Estimates, from a fitted model

For each compound: ML-estimated highest phonon frequency [cm⁻¹]; ML-estimated shear modulus μ [GPa]; ML-estimated thermal conductivity κ [W m⁻¹ K⁻¹]; ML-estimated average volume per atom [Å³ per atom]
TbFeTe3 = 204 23.2 1.0 26.4
LiIn6 = 191 9.8 66 24.7
Cu2C2 = 1290 52 20 11.73
Ba2ZrFe2SiO9 = 939 42.6 2.2 14.33
Nb2ZnS6 = 439 23.4 3.1 20.5
YbLi3Al6 = 418 42.2 28 17.88
NaCa2IO2 = 461 29.8 2.4 19.47
PtSe = 275 27.2 11 20.7
BaMo0.97W0.03F7 = 711 20.1 1.3 14.66
thulium niobate = 819 68 2.9 12.03